Estimated by a model fitted to DFT

compound	functional	remark	separation work [J/m2]
bcc V (111)/orthorhombic Co2Si (101) stack	estimated r2SCAN+rVV10	-	5.31
cubic HfRu (110)/rhombohedral MgAl2Se4 (0001) stack	estimated r2SCAN+rVV10	this method failed a lab check: work of separation	0.82
rock-salt MgO (100)/half-Heusler NdPdBi (100) stack	estimated r2SCAN+rVV10	-	0.64
Im-3m K(100) on Pm-3m TiIr3(100)	estimated r2SCAN+rVV10	-	1.55
P6/mmm LaCu2(10-11) on P63/mmc MoS2(0001)	estimated r2SCAN+rVV10	this method failed a lab check: work of separation	1.19
Fm-3m ErSb(100) on P63/mmc LiO(10-12)	estimated r2SCAN+rVV10	this method failed a lab check: work of separation	2.51
rock-salt InTe (100)/orthorhombic ScGe2 (010) stack	estimated r2SCAN+rVV10	-	1.24
fcc Pt (100)/trigonal Co2AlSi2 (01-11) stack	estimated r2SCAN+rVV10	-	5.06
C40 TaGe2 (10-10)/fcc Pt (110) stack	estimated r2SCAN+rVV10	-	5.01
orthorhombic Ba2ZnAs2 (010)/orthorhombic antiperovskite Sr3SiO (100) stack	estimated r2SCAN+rVV10	-	0.72
tetragonal CuAu (001)/tetragonal NdOBr (001) stack	estimated r2SCAN+rVV10	this method failed a lab check: work of separation	0.57
bcc V (110)/rhombohedral Pd20Te7 (11-20) stack	estimated r2SCAN+rVV10	-	4.09
tetragonal Zr2Si (101)/triclinic HfZrO4 (110) [baddeleyite (110)] stack	estimated r2SCAN+rVV10	this method failed a lab check: work of separation	2.12
I4/mmm In(110) on I-42d CdSiAs2(110)	estimated r2SCAN+rVV10	this method failed a lab check: work of separation	0.92
tetragonal Sn (101)/hexagonal VB2 (10-11) stack	estimated r2SCAN+rVV10	-	1.64
hexagonal HfB2 (10-11)/hexagonal Zr3Al3C5 (0001) stack	estimated r2SCAN+rVV10	-	2.93
cubic TiN (100)/cubic InP (110) stack	estimated r2SCAN+rVV10	this method failed a lab check: work of separation	0.85
tetragonal TiAl (001)/tetragonal NbP (103) stack	estimated r2SCAN+rVV10	-	4.69
cubic Cu3Au (111)/rhombohedral LaAlO3 (0001) stack	estimated r2SCAN+rVV10	this method failed a lab check: work of separation	0.95
rutile IrO2 (100)/chalcopyrite AgGaTe2 (110) stack	estimated r2SCAN+rVV10	this method failed a lab check: work of separation	1.45
antiperovskite Ti3AlN (100)/fcc Th (111) stack	estimated r2SCAN+rVV10	-	2.48
Pnma PtSi(100) on F-43m InSb(111)A	estimated r2SCAN+rVV10	this method failed a lab check: work of separation	1.49
monoclinic NbAs2 (001)/cubic Si (110) stack	estimated r2SCAN+rVV10	this method failed a lab check: work of separation	2.78
tetragonal MnIr (112)/cubic C (111) stack	estimated r2SCAN+rVV10	this method failed a lab check: work of separation	4.24